monoclinic lanthanum magnesium titanate in #14, F_O
functional: ML-HSE06
remark: further charges may be stable
transition level ε(+/0) measured from the VBM: 4.13 eV

rhombohedral ordered Hg0.5Cd0.5Te0.5Se0.5 in #160, vanadium atom occupying a cadmium lattice site
functional: ML-r2SCAN+rVV10 with HSE06 band edges
remark: further charges may be stable
transition level ε(+/0) measured from the VBM: 0.26 eV

monoclinic Ge1 Po3 S3 Si1 in #11, F_S
functional: ML-HSE06
remark: further charges may be stable
transition level ε(+/0) measured from the VBM: 0.70 eV

monoclinic In5 P8 S5 in #5, As_S
functional: ML-DD-RSH-CAM
remark: further charges may be stable
transition level ε(+/0) measured from the VBM: 0.40 eV

orthorhombic Ba1 K2 Mg1 Sb2 in #26, S_Sb
functional: ML-HSE06
remark: further charges may be stable
transition level ε(+/0) measured from the VBM: 1.20 eV

orthorhombic lanthanum rhodate in #62, Nb_i
functional: ML-r2SCAN with HSE06 band edges
remark: further charges may be stable
transition level ε(+/0) measured from the VBM: 1.67 eV

Cs3TcO5 in Cmcm, F on O's site
functional: ML-HSE06
remark: further charges may be stable
transition level ε(+/0) measured from the VBM: 2.06 eV

tetragonal As4 Be1 Ga2 Sn1 in #82, Be_Ga
functional: ML-r2SCAN+rVV10 with HSE06 band edges
remark: further charges may be stable
transition level ε(+/0) measured from the VBM: 0.01 eV

chalcopyrite MgSnSb2, Sn_i
functional: ML-r2SCAN+rVV10 with HSE06 band edges
remark: further charges may be stable
transition level ε(+/0) measured from the VBM: 0.71 eV

tetragonal ordered Mg0.75Zn0.25O in #123, Rh_Zn
functional: ML-HSE06
remark: further charges may be stable
transition level ε(+/0) measured from the VBM: 2.50 eV

cubic Ag1 Ba2 Sb1 in #225, Te_Sb
functional: ML-r2SCAN+rVV10 with HSE06 band edges
remark: further charges may be stable
transition level ε(+/0) measured from the VBM: 0.41 eV

monoclinic K2 O9 P2 W1 in #15, W_i
functional: ML-r2SCAN with HSE06 band edges
remark: further charges may be stable
transition level ε(+/0) measured from the VBM: 4.06 eV

monoclinic Bi2 Hf1 Na2 O10 Ti2 in #14, V_Hf
functional: ML-r2SCAN with HSE06 band edges
remark: further charges may be stable
transition level ε(+/0) measured from the VBM: 0.73 eV

monoclinic Cd1 Cu2 Ge1 S2 Te2 in #5, Fe_Cu
functional: ML-r2SCAN with HSE06 band edges
remark: further charges may be stable
transition level ε(+/0) measured from the VBM: 0.81 eV

monoclinic As4 Si2 Sr3 in #15, Se_As
functional: ML-DD-RSH-CAM
remark: further charges may be stable
transition level ε(+/0) measured from the VBM: 1.57 eV

Sc2Se3 in P-1, Se vacancy
functional: ML-r2SCAN with HSE06 band edges
remark: further charges may be stable
transition level ε(+/0) measured from the VBM: 1.56 eV

BaAgAuS2 in Cmme, S vacancy
functional: ML-DD-RSH-CAM
remark: further charges may be stable
transition level ε(+/0) measured from the VBM: 0.31 eV

orthorhombic Lu1 Te2 in #58, V_Te
functional: ML-DD-RSH-CAM
remark: further charges may be stable
transition level ε(+/0) measured from the VBM: 0.24 eV

tetragonal As4 Be1 Mg1 Sn2 in #82, Fe_Mg
functional: ML-HSE06
remark: further charges may be stable
transition level ε(+/0) measured from the VBM: 0.21 eV

orthorhombic Mn2 S5 Sc2 in #20, Ni_Mn
functional: ML-HSE06
remark: further charges may be stable
transition level ε(+/0) measured from the VBM: 0.08 eV

trigonal bismuth iodide in #162, Li_i
functional: ML-r2SCAN+rVV10 with HSE06 band edges
remark: further charges may be stable
transition level ε(+/0) measured from the VBM: 2.48 eV

monoclinic bismuth(III) oxide in #12, Sn_Bi
functional: ML-HSE06
remark: further charges may be stable
transition level ε(+/0) measured from the VBM: 1.78 eV

orthorhombic Cl1 F1 O1 Sn2 in #67, V_O
functional: ML-r2SCAN with HSE06 band edges
remark: further charges may be stable
transition level ε(+/0) measured from the VBM: 1.30 eV

orthorhombic Al1 O5 Sc1 Sr2 in #36, Sc_i
functional: ML-r2SCAN with HSE06 band edges
remark: further charges may be stable
transition level ε(+/0) measured from the VBM: 5.16 eV